# A fitted model's guesses for real and hypothetical materials

We ran ML-DFT (r2SCAN) on Cu2PdSe4 in Imma and found that its direction-averaged coefficient of linear thermal expansion (CLTE) at 300 K is 11 ppm/K.
We ran ML-r2SCAN+rVV10 on orthorhombic C2Dy7I12O in No. 47 and found that its bulk modulus B is 25 GPa.
When melt-quenched amorphous Ge25As36Te39 is calculated with ML-r2SCAN+rVV10 (remark: a learned potential made the glass), the ΔE_f is 0.1 eV atom⁻¹.
When LaYO3(001) with a ScF3(100) overlayer is calculated with ML-r2SCAN+rVV10 (remark: this method failed a lab check), the separation work is 2.0 J m-2.
We ran ML-DFT (r2SCAN) on Ba2CrSiO7 in I4mm and found that its low-frequency dielectric constant is 10.
When monoclinic HO2Sm (001) in No. 11 (from the bulk band edges) is calculated with ML-DFT (r2SCAN) (remark: 4f levels left out), the ionisation energy is 4.8 eV.
When orthorhombic AlCa in No. 63 is calculated with ML-DFT (r2SCAN), the bulk modulus B is 39 GPa.
When LaSeF(0001)/CaHBr(001) is calculated with ML-r2SCAN+rVV10 with HSE06 band edges, the E_v(LaSeF) - E_v(CaHBr) is 2.6 eV.
We ran ML-DFT (r2SCAN) on monoclinic As6Cd3Sc2U in No. 12 and found that its m_h* is 0.7 m0.
When orthorhombic O5Tb2Zr in No. 63 is calculated with ML-DFT (r2SCAN), the isotopically pure average lattice thermal conductivity at 300 K (r2SCAN, BTE) is 10 W/m-K.
We ran an ML model of a learned potential on amorphous As46Te54 and found that its density is 5.4 g/cm3.
We ran ML-DFT (r2SCAN) on monoclinic Cr2LiO8Rb3 in No. 9 and found that its optical dielectric constant is 2.7.
We ran ML-r2SCAN+rVV10 on ScAlN2(010) [wurtzite (10-10)] with a ScAl3C3(0001) overlayer (remark: this method failed a lab check) and found that its separation work is 2.4 J m-2.
When tetragonal Rh6RuV (102) in No. 123 is calculated with ML-DFT (r2SCAN), the E_vac − E_F is 4.7 eV.
When TlPtSeS6O2 in C2/m (at 300 K) is calculated with ML-r2SCAN+rVV10, the phonon thermal conductivity of the isotopically pure crystal is 0.7 W/m-K.
We ran an ML model of the study of adsorption in HSE06 (starting from r2SCAN's structures) on orthorhombic AgCuSr2 (011) in No. 38 and found that its E_ads(O) from HSE06 is -1.6 eV.
We ran ML-r2SCAN+U on CaMgO2 in Pmmn and found that its modulus of rigidity is 90 GPa.
When the NiTe2/ML InSe junction is calculated with ML-r2SCAN+rVV10 with HSE06 band edges (remark: this method failed a lab check), the n-type Schottky barrier height is 0.5 eV.
When tetragonal K4SSe in No. 123 is calculated with ML-DFT (r2SCAN), the estimated E_gap is 2.6 eV.
When KRb3Na2Dy6O12 in C2221 is calculated with ML-DFT (r2SCAN), the low-frequency dielectric constant is 15.
When BiTaF8 in P21/m is calculated with ML-r2SCAN+rVV10, the estimated E_gap is 5.3 eV.
When YCuS2(101)/CaS(100) is calculated with ML-r2SCAN+rVV10 with HSE06 band edges, the E_v(YCuS2) - E_v(CaS) is 0.4 eV.
We ran ML-DFT (r2SCAN) on tetragonal B2MoNb2 (100) in No. 127 and found that its E_vac − E_F is 4.0 eV.
We ran ML-DFT (r2SCAN) on amorphous SiO2/HfO2 with an oxide layer of 50% Be and 50% Th (remark: a learned potential made the glass; this method failed a lab check; the HfO2 is largely crystalline) and found that its ΔV_T is -0.21 V.
When melt-quenched amorphous Ge28Sb21Te45Se6 is calculated with ML-r2SCAN+D3 (remark: a learned potential made the glass), the formation energy E_f is 0.0 eV atom⁻¹.
When Pt3Al2O in P4132 is calculated with ML-r2SCAN, quasi-harmonic to first order, the direction-averaged linear expansion coefficient α_L(300 K) computed with the r2SCAN functional is 8 ppm/K.
When the junction between SrSnO3 and SrHfO3 (substrate: Sr0.5Pb0.5HfO3(001)) is calculated with an ML model of a dielectric-dependent hybrid with spin–orbit coupling (remark: this method failed a lab check), the E_c(SrHfO3) - E_c(SrSnO3) is 2.4 eV.
We ran ML-r2SCAN with HSE06 band edges on a ScAu/AlGaN2(0001) Schottky contact (remark: this method failed a lab check) and found that its n-type Schottky barrier height is 1.6 eV.
When the junction between PbHf0.5Ti0.5O3 and Ba0.5Sr0.5HfO3 (substrate: SrHf0.75Ti0.25O3(001)) is calculated with an ML model of a dielectric-dependent hybrid with spin–orbit coupling (remark: this method failed a lab check), the E_c(Ba0.5Sr0.5HfO3) - E_c(PbHf0.5Ti0.5O3) is 1.6 eV.
We ran ML-r2SCAN+rVV10 on rhombohedral LaNaTe2 in No. 166 and found that its m_h* is 0.9 m0.
When substitutional Mg on the La site (Mg_{La}) in monoclinic LaNbO4 in No. 15 is calculated with an ML model of the study of a defect (r2SCAN, against HSE06's band edges) (remark: further charges may be stable), the E_form (mid-gap Fermi level, growth conditions favoring the defect) is 1.2 eV.
When hexagonal S8Ta4Ti (10-11) in No. 194 is calculated with ML-RPBE, the adsorption energy of atomic hydrogen at the GGA-RPBE level is -0.4 eV.